Surrogate-model predictions

We ran surrogate r2SCAN on vacancy-mediated Fe_C (V_C partner) carrying total charge -1 in SiC (space group F-43m) (3C) and found that its hopping barrier for long-range diffusion is 4.44 eV.